melt-quenched amorphous Co0.62Hf0.3Ge0.08 / ML-DFT (r2SCAN) (remark: a learned potential made the glass; the modulus is about 15% above a fully relaxed glass's) / E-modulus: 133 GPa